Predictions of a model fitted to DFT for materials that may not exist (not simulated directly).

Within ML-r2SCAN+rVV10, Co2Si(001) with a Ti2C(100) overlayer (remark: this method failed a lab check) is found to have a work of separation of 3.95 J/m2.
Within ML-r²SCAN, Ca4Ga2Ge10RuRh7(001) (space group Pm) is found to have an E_surf of 1.04 J/m2.
Within ML-r2SCAN, quasi-harmonic to first order, KBa3TaO6 (space group P-42m) is found to have a r²SCAN orientation-averaged coefficient of linear thermal expansion at 300 K of 13.0 10⁻⁶/K.
Within ML-r2SCAN with HSE06 band edges, a H interstitial defect in Na2S (disodium sulfide) (space group Fm-3m) (remark: further charges may be stable) is found to have a (+/0) defect level above the top of the valence band of 2.16 eV.
A dilute Au solute in Cu (copper) (space group P6_3/mmc) was studied in ML-r²SCAN, where its heat of solution ΔH_sol from the pure element equals 0.08 eV.
Within ML-HSE06, Zn2HgSe3 (space group Imm2) is found to have an estimated energy band gap of 1.37 eV.
Substitutional Ni on the Bi site in Bi2Se3 (bismuth triselenide) (space group R-3m) (growth conditions giving the lowest defect formation energy) was studied in ML-r2SCAN+rVV10 with HSE06 band edges (remark: further charges may be stable), where its formation energy (EF = Eg/2) equals 0.87 eV.
Within ML-r²SCAN, Hf2Al6AgRu2Au (space group Pm) is found to have a K0 of 143 GPa.
Within ML-r²SCAN, CaTiGe2S7 (space group C2) (temperature: 300) is found to have an average lattice thermal conductivity κL at 300 K without isotope scattering (Boltzmann transport equation, r2SCAN) of 0.82 W/m·K.
Within ML-r²SCAN, AuSn4 (space group R-3m) is found to have a ρ(300 K) of 17.1 μΩ·cm.
Within ML-r2SCAN+rVV10, In2Pb2As(001) (space group P-4m2) is found to have a work function of 4.03 eV.
BeGa2Al2SnSb6(110) (space group I-42d) was studied in ML-r2SCAN+rVV10, where its ionization potential equals 4.87 eV.
Within ML-r²SCAN, LaBP2PdRu2 (space group I4/mmm) is found to have an estimated energy band gap of 0.00 eV.
Within ML-r2SCAN+rVV10, Cs2O(0001) with a cubic ZrO2(111) overlayer (remark: this method failed a lab check) is found to have a work of separation of 0.32 J/m2.
Within ML-r2SCAN+rVV10 with HSE06 band edges, Im-3m Cs(100) on C2/m AlNbO4(110) (remark: this method failed a lab check) is found to have an Ec − EF at the interface of 0.31 eV.
Within ML-r2SCAN+rVV10 with HSE06 band edges, V(110) deposited on Zr-ended SrZrO3(101) is found to have an Ec − EF at the interface of 1.25 eV.
Within ML-r²SCAN, the (110) surface of Mn3Ga (space group Fm-3m) is found to have a N adsorption energy (r2SCAN) of -1.27 eV.
Within ML-r2SCAN with hybrid band edges, amorphous Ta0.8Si0.2O1.6 on GaN (remark: a learned potential made the glass; this method failed a lab check) is found to have a conduction band offset (Ta0.8Si0.2O1.6 relative to GaN) of 1.39 eV.
BaF2(111)/SrZn2As2(0001) was studied in ML-r2SCAN+rVV10 with HSE06 band edges, where its ΔEv (BaF2 relative to SrZn2As2) equals -5.76 eV.
The (110) surface of ZnFe2Cu2Au (space group Cm) was studied in ML-r²SCAN, where its E_surf equals 1.56 J/m2.
Within ML-HSE06 + spin-orbit coupling, the junction between AlAs1−xSbx (x = 0.3125) and Al0.625Ga0.375As0.375Sb0.625 on GaAs(001) (remark: this method failed a lab check) is found to have a ΔEc (Al0.625Ga0.375As0.375Sb0.625 relative to AlAs0.6875Sb0.3125) of 0.14 eV.
Within ML-r2SCAN+rVV10 with HSE06 band edges, P-3m1 CaMg2Sb2(0001) on Pnma YF3(010) is found to have a ΔEv (CaMg2Sb2 relative to YF3) of 7.04 eV.
Within ML-HSE06 + spin-orbit coupling, the junction between AlxGa1−xSb (x = 0.1875) and ZnxCd1−xSe (x = 0.625) on GaSb(001) (remark: this method failed a lab check) is found to have a ΔEc (Zn0.625Cd0.375Se relative to Al0.1875Ga0.8125Sb) of -0.57 eV.
Within ML-r2SCAN+rVV10, 2L-TiCl3 (SG 151) (remark: this method failed a lab check) is found to have a work of separation of 0.187 J/m2.